Surrogate-model predictions

| crystal | theory | remark | work of separation [J/m²] |
|---|---|---|---|
| fcc Cu (111) on orthorhombic TiSi (001) | ML-r2SCAN+rVV10 | - | 2.89 |
| tetragonal Co2B (101) on trigonal HfTe2 (0001) | ML-r2SCAN+rVV10 | - | 0.97 |
| W(110) on Mo2N(101) (anti-anatase structure) | ML-r2SCAN+rVV10 | this method has passed no lab check, and failed one on pairs that react | 4.75 |
| P42/mnm ZnF2(100) on P4/nmm BaHCl(001) | ML-r2SCAN+rVV10 | - | 0.43 |